Rough figures, taken from calculations and perturbed at random

Crystal  System  Functional  Remark  Transition level below conduction band (+2/0) [eV]
m-HfO2  Al on Hf's site next to Al on Hf's site  approximate HSE06  the host may rearrange around Al_Hf–Al_Hf(+2); a lower state of Al_Hf–Al_Hf(+2) may be missing  5.48